Estimates, from a fitted model

For each compound: ML-estimated band gap [eV]; ML-estimated ion-clamped dielectric constant; ML-estimated volume per atom [Å³]; ML-estimated thermal conductivity λ [W/(cm K)]; ML-estimated bulk modulus [GPa]
Fe2Co2CuS7, 0.32 14.0 16.05 0.0364 94
YSe2ClO8, 4.83 3.11 15.17 0.0205 47.3
CsInO2, 3.49 3.50 19.82 0.0302 64
AgHF2, 4.34 2.28 12.54 0.0106 34.9
GeRh4S8, 1.04 13.8 16.60 0.0474 124
H6SiP2Se3O19, 5.39 2.63 11.23 0.0172 32.2
LiNb0.8Sb0.2O3, 3.84 4.52 10.64 0.0237 116
Pd2.92Sn0.08S8P2, 2.12 6.1 22.9 0.0306 16.7
CsSbS5.9Se0.1, 2.23 5.1 28.3 0.0071 14.6
P0.7As0.3, 0.18 11.5 20.3 0.137 29.3
LiSc(ClO3)4, 6.62 2.76 14.14 0.0169 20.3
Pr3.84Nd0.16Se3O4, 1.86 7.1 20.2 0.0221 82
SrHoCuTe2.6Ti0.4, 0.78 8.7 27.9 0.0082 42.4
In0.02Ga0.04Sn0.95Ge0.02Te, 0.30 36.7 31.7 0.0135 35.9
NaCs2InBr6, 3.53 3.09 34.5 0.0057 18.2
AlCuSeO, 2.35 6.2 14.52 0.0236 89
Ba3In2P4 (Pnnm), 1.29 8.8 29.7 0.0140 42.6
CsMg0.94Ca0.06Cl3, 8.44 2.68 27.9 0.0082 22.8
Sr2SiO3F2, 6.96 2.55 14.27 0.0207 78
Er0.2Nd0.8TaO4, 4.67 4.48 13.02 0.0211 163
SnS0.2Se1.8, 1.24 9.2 25.5 0.0299 33.7
LuBi2ISe3.84Te0.16, 0.89 12.1 29.1 0.0051 37.5
LiGe2N2.88C0.12 (Cmc21), 3.86 4.50 11.16 0.147 138
LuBr3, 5.25 3.45 33.2 0.0148 17.7